Surrogate-model predictions

We ran ML-predicted r2SCAN+rVV10 on LiPd(10-11) (P-6m2)/Al<sub>2</sub>O<sub>3</sub>(0001) (R-3c) (remark: this method failed a lab check: work of separation) and found that its interfacial work of separation is 2.05 J m-2.